## amorphous Hf76Zr19Sn5 oxide
ML-r2SCAN+rVV10 results
remark: a learned potential made the glass
formation energy E_f: -3.6 eV/atom

## a-Zr–B–N–H (15 at.% Zr, 37 at.% B, 33 at.% N and 15 at.% H, 2.636 g/cc)
ML-r2SCAN+rVV10 results
remark: a learned potential made the glass
formation energy E_f: -0.8 eV/atom

## amorphous boron lanthanum silicon oxide (La/(B+La+Si) = 0.2, Si/(B+La+Si) = 0.08)
ML-r2SCAN+rVV10 results
remark: a learned potential made the glass
formation energy E_f: -2.9 eV/atom

## amorphous Si47O34C19 at 2.599 g/cm³
ML-r2SCAN+rVV10 results
remark: a learned potential made the glass
formation energy E_f: -1.1 eV/atom

## amorphous Mg78La22 oxynitride with 35% N
ML-r2SCAN+rVV10 results
remark: a learned potential made the glass
formation energy E_f: -2.2 eV/atom

## Co–Ti–B metallic glass (75 at.% Co, 2 at.% Ti and 23 at.% B)
ML-r2SCAN results
remark: a learned potential made the glass
formation energy E_f: 0.0 eV/atom

## amorphous tantalum silicon zirconium oxide (Si/(Ta+Si+Zr) = 0.33, Zr/(Ta+Si+Zr) = 0.1)
ML-r2SCAN+rVV10 results
remark: a learned potential made the glass
formation energy E_f: -3.1 eV/atom

## amorphous silicon aluminum calcium oxide (Al/(Si+Al+Ca) = 0.31, Ca/(Si+Al+Ca) = 0.04)
ML-r2SCAN+rVV10 results
remark: a learned potential made the glass
formation energy E_f: -3.0 eV/atom

## amorphous zinc hafnium tin oxide (Hf/(Zn+Hf+Sn) = 0.23, Sn/(Zn+Hf+Sn) = 0.17)
ML-r2SCAN+rVV10 results
remark: a learned potential made the glass
formation energy E_f: -2.2 eV/atom

## amorphous Zr59Fe21Si20 oxide
ML-r2SCAN+rVV10 results
remark: a learned potential made the glass
formation energy E_f: -3.3 eV/atom

## a-Si₀.₅₇₁C₀.₁₅₄N₀.₂₇₅:H (9 at.% H, 2.764 g/cc)
ML-r2SCAN+rVV10 results
remark: a learned potential made the glass
formation energy E_f: -0.3 eV/atom

## a-SiCaON (24 at.% Si, 22.1 at.% Ca, 21.6 at.% O and 32.3 at.% N)
ML-r2SCAN+rVV10 results
remark: a learned potential made the glass
formation energy E_f: -2.1 eV/atom

## amorphous titanium niobium lead oxide (Nb/(Ti+Nb+Pb) = 0.23, Pb/(Ti+Nb+Pb) = 0.05)
ML-r2SCAN+rVV10 results
remark: a learned potential made the glass
formation energy E_f: -3.1 eV/atom

## amorphous Ge67W33 oxynitride with 53% N
ML-r2SCAN+rVV10 results
remark: a learned potential made the glass
formation energy E_f: -1.1 eV/atom

## amorphous Sn58Zn33Ca9 oxide
ML-r2SCAN+rVV10 results
remark: a learned potential made the glass
formation energy E_f: -1.8 eV/atom

## amorphous hafnium indium tin gallium oxide (In/(Hf+In+Sn+Ga) = 0.26, Sn/(Hf+In+Sn+Ga) = 0.24, Ga/(Hf+In+Sn+Ga) = 0.22)
ML-r2SCAN+rVV10 results
remark: a learned potential made the glass
formation energy E_f: -2.4 eV/atom